# A fitted model's guesses for materials that may not exist

tetragonal Y6ErZn15Pt27 [P41] by ML-r2SCAN -> ε″ (interband, 0.5 eV) 83